Values estimated by a neural network for real and hypothetical materials (not first-principles results):

Sr4CuIn3 [P4/mmm] by ML-DFT-r2SCAN -> bulk modulus (K) 31 GPa
Rb2V4O11 [C2/m], neutral rubidium vacancy (Vac(Rb)), rubidium-rich environment by ML-DFT-r2SCAN -> formation energy of the unrelaxed defect 6.0 eV